Values estimated by a neural network for materials that may not exist (not first-principles results).

Formula & Space group & Theory & Bulk modulus [GPa] \\
\hline
orthorhombic Zn-Cu-Ag compound Zn$_{4}$Cu$_{3}$Ag$_{13}$ & Immm, No. 71 & ML-DFT-r2SCAN & 109 \\
CuNiTe2 & P-3m1 & ML-DFT-PBEsol & 96 \\
monoclinic AsHfRbS & P2$_{1}$/m, No. 11 & ML-DFT-r2SCAN & 50.8 \\
tetragonal FeGeRuSc$_{3}$ & P4/mmm, No. 123 & ML-DFT-r2SCAN & 107 \\
hexagonal Hf-Rh-Al compound HfRhAl & P$\bar{6}$2m, No. 189 & ML-DFT-r2SCAN & 168 \\
orthorhombic gallium carbide Ga$_{7}$C & Fmm2, No. 42 & ML-DFT-r2SCAN & 72 \\
trigonal barium cobalt osmium oxide BaCoOsO$_{6}$ & P312, No. 149 & ML-r²SCAN+U & 100 \\
rhombohedral iridium boride Ir$_{4}$B & R$\bar{3}$m, No. 166 & ML-DFT-r2SCAN & 329 \\
LaPdAgGe2 & Pmm2 & ML-DFT-r2SCAN & 100 \\
Lu2In3Te3Au3S6 & C2/c & ML-DFT-r2SCAN & 40.8 \\
orthorhombic strontium manganese oxide SrMnO$_{2}$ & Pna2$_{1}$, No. 33 & ML-r²SCAN+U & 83 \\
trigonal F$_{5}$SiTl & P3, No. 143 & ML-DFT-r2SCAN & 21.4 \\
monoclinic V-Ni-In compound V$_{3}$NiIn & P2$_{1}$/m, No. 11 & ML-DFT-r2SCAN & 127 \\
tetragonal Al$_{2}$PSe$_{4}$Zn & I$\bar{4}$, No. 82 & ML-r²SCAN+rVV10 & 44.0 \\
ZrNiB2 & P4/nmm & ML-DFT-r2SCAN & 231 \\
ZrPd6Zn & P4/mmm & ML-DFT-r2SCAN & 174 \\